amorphous SiO<sub>2</sub>–HfO<sub>2</sub> dielectric stack whose Lu–In–O interlayer contains 3.6×10¹⁴ cations per square centimetre (50% Lu and 50% In) by ML-DFT (r2SCAN) (remark: a learned potential made the glass; this method failed a lab check; the HfO2 is largely crystalline) => threshold-voltage change (ΔV<sub>TH</sub>) -0.173 V
amorphous SiO<sub>2</sub>/HfO<sub>2</sub> stack with an oxide layer whose cations are 75% aluminum and 25% praseodymium by ML-DFT (r2SCAN) (remark: a learned potential made the glass; this method failed a lab check; the HfO2 is largely crystalline) => threshold-voltage change (ΔV<sub>TH</sub>) -0.139 V